Estimated by a model fitted to DFT

bixbyite indium oxide, Sn_In-Ni_i complex by ML-predicted HSE06 hybrid DFT → binding energy (Sn_In (q = +1) + Ni_i (q = +2) -> (Sn_In–Ni_i) (q = +3), isolated defects minus complex) -0.85 eV
wurtzite GaN in P63mc, Ba on Ga's site next to Y on Ga's site by ML-predicted HSE06 hybrid DFT → binding energy (Fermi level at the valence band maximum, isolated defects minus complex) 0.17 eV
sinoite (disilicon dinitride oxide), Zn_Si-Cl_i complex by ML-predicted HSE06 hybrid DFT → binding energy (neutral pair from neutral constituents, isolated defects minus complex) 3.04 eV
m-hafnium oxide, Ag_Hf-Be_Hf complex by ML-estimated HSE06 hybrid DFT → binding energy (Ag_Hf (q = 0) + Be_Hf (q = 0) -> (Ag_Hf–Be_Hf) (q = 0), isolated defects minus complex) 1.46 eV